| crystal | symmetry | theory | predicted band gap [eV] |
|---|---|---|---|
| MnB₂O₄ | #60 | ML-evGW0 | 6.36 |